Output of a DFT surrogate for possibly hypothetical materials (not calculations).

ML-r2SCAN meta-GGA predicts that YBi4Pt4Rh7 (space group P63/m, hexagonal) has a vibrational free energy at 600 K of -209 meV per atom.